Output of a DFT surrogate for materials that may not exist (not simulated directly)

With ML-DFT (r2SCAN), we obtain for Si6Ir8Pt3Rh8 in I4/mmm a zero point energy of 35.4 meV/atom. Calculations on Ru3Pt2 in #160 with ML-DFT (r2SCAN) yield a resistivity times mean free path along best axis of 4.82 ×10⁻¹⁶ Ω m². Calculations on Na2InSbSe4 in I-4 with ML-r2SCAN+rVV10 yield an electron mass (along c) of 0.81 m_e. With ML-r2SCAN+rVV10, we obtain for ordered Sr0.5Ca0.5Se in #123 a hole mass (in the ab plane) of 0.71 m_e.